Machine-learning estimates, not calculations

- cubic RuAl(100)/α-BaCu₂S₂(001) interface: estimated r²SCAN+rVV10 (remark: this method failed a lab check: work of separation) interface separation energy 3.41 J m⁻²
- 1T'-MoTe₂(001)/hexagonal Sm(0001) interface: estimated r²SCAN+rVV10 interface separation energy 1.93 J m⁻²